Values estimated by a neural network for possibly hypothetical materials.

| formula | symmetry | system | theory | vacuum work function [eV] |
|---|---|---|---|---|
| Co10AlB3 | Fm-3m | (100) surface | ML-r2SCAN | 4.5 |